Machine-learning estimates, not calculations

Task: estimate the estimated r2SCAN+rVV10 result for P4/mbm Ta3B2(110) on P-3m1 MgAl2C2(0001) (remark: this method failed a lab check: work of separation).
Answer: work of separation W_sep 3.1 J/m²

Q: What does estimated r2SCAN+rVV10 give for a hexagonal Ti₂InN(10-10)/orthorhombic CaSO₄(100) junction (remark: this method failed a lab check: work of separation)?
A: The work of separation W_sep is 0.4 J/m².

Q: What does estimated r2SCAN+rVV10 give for a trigonal Ni₂In₃(0001)/pyrochlore Bi₂Ru₂O₇(100) junction?
A: The work of separation W_sep is 1.8 J/m².

Q: What does estimated r2SCAN+rVV10 give for a cubic Ir(100)/rock-salt NiO(100) junction (remark: this method failed a lab check: work of separation)?
A: The work of separation W_sep is 1.6 J/m².

Q: What does estimated r2SCAN+rVV10 give for a tetragonal MnAl(201)/orthorhombic In₄Se₃(100) junction (remark: this method failed a lab check: work of separation)?
A: The work of separation W_sep is 1.8 J/m².

Task: estimate the estimated r2SCAN+rVV10 result for P4/mbm YB4(001) on P63/mmc VP(10-10).
Answer: work of separation W_sep 2.4 J/m²

Q: What does estimated r2SCAN+rVV10 give for a tetragonal Pt₂Si(112)/hexagonal VB₂(10-11) junction?
A: The work of separation W_sep is 2.9 J/m².

Task: estimate the estimated r2SCAN+rVV10 result for Im-3m Na(110) on Fm-3m ZrB12(110).
Answer: work of separation W_sep 1.7 J/m²

Q: What does estimated r2SCAN+rVV10 give for Pnnm PtGe2(101) on Fm-3m Pt(111)?
A: The work of separation W_sep is 3.2 J/m².

Task: estimate the estimated r2SCAN+rVV10 result for a hexagonal YGa₂(11-20)/hexagonal Dy(0001) junction.
Answer: work of separation W_sep 2.4 J/m²

Q: What does estimated r2SCAN+rVV10 give for Mo(110) in contact with OsB₂(110) (ruthenium diboride type) (remark: this method has passed no lab check, and failed one on pairs that react)?
A: The work of separation W_sep is 5 J/m².

Q: What does estimated r2SCAN+rVV10 give for a rhombohedral BaTiF₆(10-10)/tetragonal BaSe₃(001) junction?
A: The work of separation W_sep is 0.4 J/m².

Q: What does estimated r2SCAN+rVV10 give for an orthorhombic Pd₃S(110)/hexagonal BN(0001) junction (remark: this method failed a lab check: work of separation)?
A: The work of separation W_sep is 0.5 J/m².

Task: estimate the estimated r2SCAN+rVV10 result for R-3m Bi2Te2Se(0001) on P63mc CdS(0001)A.
Answer: work of separation W_sep 0.3 J/m²

Q: What does estimated r2SCAN+rVV10 give for a tetragonal Co₂B(110)/rhombohedral Ni₃Se₂(10-11) junction?
A: The work of separation W_sep is 2.6 J/m².

Task: estimate the estimated r2SCAN+rVV10 result for Fd-3m Ge(110) on Fm-3m CdF2(110).
Answer: work of separation W_sep 1.4 J/m²

Q: What does estimated r2SCAN+rVV10 give for a tetragonal Ti₄O₅(100)/orthorhombic Rb₂Se₃(110) junction (remark: this method failed a lab check: work of separation)?
A: The work of separation W_sep is 1.2 J/m².

Task: estimate the estimated r2SCAN+rVV10 result for Sr(001) on La2O3(0001) (A-type sesquioxide structure) (remark: this method failed a lab check: a work of adhesion's change between two substrates).
Answer: work of separation W_sep 0.7 J/m²

Q: What does estimated r2SCAN+rVV10 give for P4/mbm Mo3B2(100) on P42/mnm TiO2(100) (remark: this method failed a lab check: work of separation)?
A: The work of separation W_sep is 1.9 J/m².

Q: What does estimated r2SCAN+rVV10 give for a cubic LaPt₂(111)/orthorhombic Pd₃Te₂(010) junction?
A: The work of separation W_sep is 2.6 J/m².

Task: estimate the estimated r2SCAN+rVV10 result for a cubic Rb₂TeCl₆(110)/cubic Ge(110) junction.
Answer: work of separation W_sep 0.6 J/m²

Q: What does estimated r2SCAN+rVV10 give for an A15 W(110)/chalcopyrite AgGaTe₂(110) junction (remark: this method failed a lab check: work of separation)?
A: The work of separation W_sep is 2.4 J/m².

Task: estimate the estimated r2SCAN+rVV10 result for a hexagonal Dy(0001)/β-MoTe₂(001) junction.
Answer: work of separation W_sep 1.9 J/m²

Q: What does estimated r2SCAN+rVV10 give for a cubic CoSi₂(111)/cubic BN(110) junction (remark: this method failed a lab check: work of separation)?
A: The work of separation W_sep is 1.1 J/m².

Q: What does estimated r2SCAN+rVV10 give for a cubic SrTiO₃(100)/cubic AlAs(110) junction?
A: The work of separation W_sep is 1 J/m².

Task: estimate the estimated r2SCAN+rVV10 result for a cubic HoTl(100)/cubic BaZrO₃(100) junction (remark: this method failed a lab check: work of separation).
Answer: work of separation W_sep 2.3 J/m²

Q: What does estimated r2SCAN+rVV10 give for Rh(001) in contact with Sr-terminated SrMoO₃(001) (cubic perovskite type) (remark: this method has passed no lab check, and failed one on pairs that react)?
A: The work of separation W_sep is 1.7 J/m².

Task: estimate the estimated r2SCAN+rVV10 result for a tetragonal Nb₃B₂(111)/rutile-type IrO₂(101) junction.
Answer: work of separation W_sep 5 J/m²

Task: estimate the estimated r2SCAN+rVV10 result for a bct In(001)/tetragonal Co₂B(211) junction.
Answer: work of separation W_sep 2.4 J/m²

Task: estimate the estimated r2SCAN+rVV10 result for a tetragonal CoPt(001)/cubic Laves phase NdPt₂(110) junction.
Answer: work of separation W_sep 3.9 J/m²

Task: estimate the estimated r2SCAN+rVV10 result for a face-centered cubic Pd(111)/hexagonal ScB₂(11-20) junction.
Answer: work of separation W_sep 4.7 J/m²

Task: estimate the estimated r2SCAN+rVV10 result for a rhombohedral ZnSnO₃(11-20)/cubic CaF₂(110) junction.
Answer: work of separation W_sep 1.1 J/m²